Q: What does ML-HSE give for the F_Te defect in Ag2CdGeTe3Se [No. 8] (remark: further charges may be stable)?
A: The ε(1+/0) − E_v is 0.65 eV.